Output of a DFT surrogate for materials that may not exist (not calculations).

Within ML-r2SCAN+rVV10 with HSE06 band edges, Fm-3m Mg2Si(111) on R3c BiAlO3(11-20) is found to have a valence offset (film less substrate) of 3.1 eV.

Within ML-r2SCAN+rVV10 with HSE06 band edges, KMgF₃ (100) deposited on monoclinic Ga₂O₃ (100) is found to have a valence offset (film less substrate) of -2.2 eV.

P63/mmc WS2(0001) on Pnma GdScO3(100) was studied in ML-r2SCAN+rVV10 with HSE06 band edges (remark: 4f levels left out), where its valence offset (film less substrate) equals 1.5 eV.

Ba₃MgNb₂O₉ (0001) deposited on ZnCl₂ (110) was studied in ML-r2SCAN+rVV10 with HSE06 band edges, where its valence offset (film less substrate) equals 1.6 eV.

P-3m1 Hf2N2S(01-11) on Fm-3m CaF2(110) was studied in ML-r2SCAN+rVV10 with HSE06 band edges, where its valence offset (film less substrate) equals 5.5 eV.

MgGeN₂ (100) deposited on Cu₂MgSiSe₄ (010) was studied in ML-r2SCAN+rVV10 with HSE06 band edges, where its valence offset (film less substrate) equals -1.3 eV.

Within ML-r2SCAN+rVV10 with HSE06 band edges, FeSi (110) deposited on LuN (100) is found to have a valence offset (film less substrate) of 0.2 eV.

Within ML-r2SCAN+rVV10 with HSE06 band edges, Ta₃N₅ (023) deposited on GaSb (110) is found to have a valence offset (film less substrate) of -1.9 eV.

Within ML-r2SCAN+rVV10 with HSE06 band edges, Na₂O (111) deposited on AcOCl (001), lattice match 2 is found to have a valence offset (film less substrate) of 3.6 eV.

Within ML-r2SCAN+rVV10 with HSE06 band edges, I-42m Cu2ZnGeSe4(001) on Pnma CuSbS2(001) is found to have a valence offset (film less substrate) of 0.6 eV.

trigonal GeO₂ (10-10) deposited on La₂TiO₅ (001) was studied in ML-r2SCAN+rVV10 with HSE06 band edges, where its valence offset (film less substrate) equals -1.2 eV.

Within ML-r2SCAN+rVV10 with HSE06 band edges, P-3m1 La2O3(0001) on Fm-3m HoN(100) (remark: 4f levels left out) is found to have a valence offset (film less substrate) of -2.5 eV.